At the ML-r2SCAN level, the (10-1) surface of Ba2FeRuO6 (P21/c) (from the bulk band edges) shows a valence band maximum below the vacuum level of 5.04 eV.
At the ML-HSE06 with spin–orbit coupling level, the In0.5Al0.5As0.5Sb0.5/AlSb0.5As0.5 interface grown on In0.9375Al0.0625As(001) (remark: this method failed a lab check) shows an E_c(AlAs0.5Sb0.5) - E_c(In0.5Al0.5As0.5Sb0.5) of 0.15 eV.
At the ML-r²SCAN+rVV10 level, amorphous Zn49Mg42Fe9 oxynitride with 24% N (remark: a learned potential made the glass) shows a per-atom formation energy of -1.70 eV/atom.
According to ML-r²SCAN+rVV10, hexagonal La(0001) grown on PdTe2(0001) (remark: this method failed a lab check) has an ideal work of separation of 2.37 J m⁻².
According to ML-r2SCAN, the N-terminated diamond(111)–Hf4CuSi4 interface has a γ_int of 4.33 J m⁻².
At the ML-r²SCAN+rVV10 level, La3N2Se (Immm) shows a plasma frequency of 3.43 eV.
According to ML-HSE06, the point defect Va_Cd in ZnCd2Se2S (Cmc21) (remark: further charges may be stable) has a (-1/0) acceptor level above the valence band of 0.79 eV.
According to ML-r²SCAN+rVV10, W(110) on O-ended PtCoO2(0001) (delafossite structure) (remark: this method failed a lab check) has an ideal work of separation of 4.54 J m⁻².
At the ML-r²SCAN+rVV10 level, ZrAl3(001) grown on BaMoO4(112), fit 2 (remark: this method failed a lab check) shows an ideal work of separation of 1.18 J m⁻².
According to ML-r²SCAN+rVV10 with HSE06 band edges, Zr(0001) on a LaScO3(100) (orthorhombic perovskite structure) substrate has a φ_Bn of 1.30 eV.
At the ML-HSE06 with spin–orbit coupling level, the AlSb0.9375As0.0625/Al0.9375In0.0625As interface grown on GaSb(001) (remark: this method failed a lab check) shows an E_v(AlAs0.0625Sb0.9375) - E_v(In0.0625Al0.9375As) of 0.35 eV.
According to ML-r2SCAN, La18.2Si16.2Al6.1O41.1N18.5 glass (remark: a learned potential made the glass) has a ΔE_form of -2.72 eV/atom.
At the ML-HSE06 level, MoMgCaF7 (P21/c) shows an estimated VBM–CBM gap of 4.56 eV.
At the ML-r²SCAN+rVV10 level, monolayer SnSe on Pd(111) shows a work of separation without relaxation of 1.95 J m⁻².
According to ML-r2SCAN, the neutral point defect Va_O in ZnCdMgO3 (P4/nmm) (O-rich conditions) has an E_form of 3.36 eV.
At the ML-PBE0 level, Fr4Cs2W3S9 (C2/m) shows an estimated VBM–CBM gap of 2.38 eV.
At the ML-r2SCAN level, the (10-1) face of Zn5Ta17 (P2/m) shows a specific surface energy of 2.35 J m⁻².
According to ML-r²SCAN+rVV10, SnIr2La2 (C2221) has a ΔH_f of -0.83 eV/atom.
According to ML-r2SCAN, the (010) face of BaLi2Si (Pmmn) has an E_vac − E_F of 2.32 eV.
According to ML-r²SCAN+rVV10, GeN glass (atomic ratio Ge:N = 66:34, mass density 2.445 g cm⁻³) (remark: a learned potential made the glass) has a per-atom formation energy of 0.04 eV/atom.
According to ML-r2SCAN, the (100) surface of Cu2SiO3 (P21) has a specific surface energy of 0.55 J m⁻².
At the ML-r²SCAN+rVV10 level, K9GeC2S9 (C2/m) shows an electron effective mass of 4.3 mₑ.
According to ML-r2SCAN, rhodium containing dissolved copper at 650 kelvin has a free energy of solute segregation to grain boundaries of -0.24 eV.
According to ML-r²SCAN+U, the Sc–Fe antisite pair in Pt6Fe4Ti3Sc2O27 (C2/m) (charge: 0) has an antisite pair formation energy (nearby sites) of 0.05 eV.